Surrogate-model predictions

According to ML-estimated HSE06, the nearest-neighbour configuration of an extra Cr atom between lattice sites and a single Mg atom replacing C in C in Fd-3m has a pair binding energy (Mg_C(-1) + Cr_i(+1) → Mg_C–Cr_i(0)) of 5.07 eV.

At the ML-predicted HSE06 level, a complex of an Al atom occupying a Hf site and a Cr_i interstitial in monoclinic HfO2 in P21/c (remark: shallow levels aren't counted) shows a +3/+2 transition level relative to the CBM (downward) of 4.16 eV.

At the ML-HSE06 level, the 1NN complex of a single Al atom replacing Si with the Al_Si substitutional defect in β-Si3N4 shows a binding energy for E_F pinned at mid-gap of -0.75 eV.

At the estimated HSE06 level, a single Ni interstitial next to Ga occupying one O site in alpha-Al2O3 in R-3c (remark: shallow levels aren't counted) shows a +5/+4 ionization level above the VBM of 1.95 eV.

According to ML-estimated HSE06, an interstitial K atom and an empty O lattice site on neighbouring sites in α-quartz SiO2 has a charge-neutral pair binding energy of 1.57 eV.

At the ML-predicted HSE06 level, a rhenium atom occupying a zinc site beside sodium at a zinc site in wurtzite ZnO shows a Fermi-level-dependent binding energy at the valence band's top of 1.39 eV.

According to surrogate HSE06, the Sn_Ga-Cl_i pair in β-Ga2O3 in C2/m has a binding energy at E_F = the conduction band's bottom of 0.62 eV.

According to ML-HSE06 hybrid DFT, vanadium incorporated on the silicon sublattice paired with palladium incorporated on the silicon sublattice in 4H-SiC in P6_3mc (remark: shallow levels aren't counted) has a (+/0) defect level above the top of the valence band of 0.63 eV.